Machine-learning estimates, not calculations

Q: What does surrogate r2SCAN+rVV10 give for P63/mmc BN(0001) on Pnnm RuP2(001)?
A: The W_sep is 0.46 J m-2.

Q: What does surrogate r2SCAN+rVV10 give for Fm-3m Rh2P(111) on Fddd Ag2SeO4(001) (remark: this method failed a lab check: work of separation)?
A: The W_sep is 1.27 J m-2.

Q: What does surrogate r2SCAN+rVV10 give for LiTl(111) with a TaB2(0001) overlayer?
A: The W_sep is 2.62 J m-2.

Q: What does surrogate r2SCAN+rVV10 give for Im-3m Fe(100) on Cmmm Ta5B6(010)?
A: The W_sep is 5.34 J m-2.

Q: What does surrogate r2SCAN+rVV10 give for KHoS2(10-11) with a RbYS2(10-11) overlayer?
A: The W_sep is 1.11 J m-2.

Task: estimate the surrogate r2SCAN+rVV10 result for PbSe(110) with a cubic CdS(110) overlayer.
Answer: W_sep 0.81 J m-2

Task: estimate the surrogate r2SCAN+rVV10 result for Fm-3m ZrN(100) on Fm-3m HfB12(100).
Answer: W_sep 2.88 J m-2

Q: What does surrogate r2SCAN+rVV10 give for Pm-3m VIr3(111) on Pm-3m LaAlO3(110) (remark: this method failed a lab check: work of separation)?
A: The W_sep is 1.58 J m-2.